Surrogate-model predictions

At the ML-r2SCAN+rVV10 level, P-6m2 NbN(10-10) on Pmmn RuB2(001) shows a work of separation of 2.7 J/m². At the ML-r2SCAN+rVV10 level, NdTe(100) [Fm3̄m]/HfSi₂(010) [Cmcm] shows a work of separation of 1.9 J/m². At the ML-r2SCAN+rVV10 level, KO(110) [Cmce]/GaP(110) [F4̄3m] shows a work of separation of 0.7 J/m². According to ML-r2SCAN+rVV10, Pt₃Sn(111) on OsO₂(101) (remark: this method has passed no lab check, and failed one on pairs that react) has a work of separation of 1.9 J/m². At the ML-r2SCAN+rVV10 level, Ti₂AlN(0001) [P6₃/mmc]/Pt₂B(101̄0) [P6₃/mmc] shows a work of separation of 5.6 J/m². According to ML-r2SCAN+rVV10, Na(110) on Ta₂C(0001) (remark: this method has passed no lab check, and failed one on pairs that react) has a work of separation of 1.4 J/m². At the ML-r2SCAN+rVV10 level, P6/mmm NbAu2(10-11) on P63/mmc BaNiO3(11-20) (remark: this method failed a lab check: work of separation) shows a work of separation of 2.4 J/m². According to ML-r2SCAN+rVV10, I4/mmm Mn2Au(001) on I4/m Ti4O5(001) has a work of separation of 2.4 J/m². According to ML-r2SCAN+rVV10, PbSe(111) [Fm3̄m]/AgGaTe₂(101) [I4̄2d] has a work of separation of 0.3 J/m². According to ML-r2SCAN+rVV10, Ba₃In₂O₆(001) [I4/mmm]/CaAgAs(101̄0) [P6̄2m] has a work of separation of 1.2 J/m². According to ML-r2SCAN+rVV10, Ir(110) [Fm3̄m]/SrRuO₃(010) [Pnma] has a work of separation of 3.7 J/m². At the ML-r2SCAN+rVV10 level, Pm-3m VIr3(110) on Pm-3m ErMg(111) shows a work of separation of 4.4 J/m². According to ML-r2SCAN+rVV10, Im-3m Li(111) on Fm-3m Th(100) has a work of separation of 1.2 J/m². At the ML-r2SCAN+rVV10 level, Fm-3m Co(110) on Pnma ThSe2(101) (remark: this method failed a lab check: work of separation) shows a work of separation of 2 J/m². At the ML-r2SCAN+rVV10 level, Ga₂O₃(100) [C2/m]/Ba₂ZnO₃(001) [C2/c] shows a work of separation of 1.2 J/m². According to ML-r2SCAN+rVV10, Fm-3m Au(100) on Cmcm Sr3Sn2O7(100) (remark: this method failed a lab check: work of separation) has a work of separation of 0.8 J/m².